Estimates for ideal, clean interfaces

Compound; Theory; Remark; Work of separation [J m-2]
Pnma LaGaO3(001) on P63/m PrBr3(10-11); ML-predicted r2SCAN+rVV10; -; 0.79
LiI(100) (Fm3̄m)/BaSnO₃(110) (Pm3̄m) stack; ML-predicted r2SCAN+rVV10; -; 0.86
NiMnSb(100) (F4̄3m)/KNdTe₂(101̄4) (R3̄m) stack; ML-predicted r2SCAN+rVV10; this method failed a lab check: work of separation; 1.18
RuAl(100) (Pm3̄m)/NbB₂(101̄1) (P6/mmm) stack; ML-predicted r2SCAN+rVV10; -; 5.05